Estimates, from a fitted model

ML-estimated electronic dielectric constant:
K8SnAs4 [Fd-3m], 5.9
Cs0.4Li0.6Br, 2.8
Gd2O4Zn [I4/mmm], 4.2
CsB3, 7.2
PbZr0.47Ti0.53O3, 5.8
YMnPO, 8
ZnNd0.06Sb1.94Te4, 24
Ga2.085Se0.39S2.61, 5.4
Dy0.95Ho0.05Br3, 3.5
Gd0.06Dy0.94FeO3, 5.3
CaTl2Ni3B2S8, 6.9
CaYO3 [Pnma], 3.6
BrFe(WO4)2 [P-3m1], 4.3
TlBr3, 4.9
AlI2.97F0.03, 3.8
SI4, 7.2
TeCl2, 5.0
InP0.97As0.03, 10
HoInO3, 3.8
Al0.01Ga0.99Se [P-6m2], 7.4
Eu0.61Ge0.39O [Fm-3m], 7.0
Hg0.55Se0.44Ga0.56P0.45, 10
InH3, 4.7
RbY(WO4)2, 4.0
ScInP2Se6, 7.9
Sr0.945Nd1.2Zn1.755AsO7.31, 3.5
TeI2, 9
ZnSe0.95Te0.05, 6.1
MgTa0.5Nb1.5Pb3O9, 5.8
B3.6Si2.4As [R-3m], 10
Na3LaIn2O6, 3.6
AlRu4P12, 16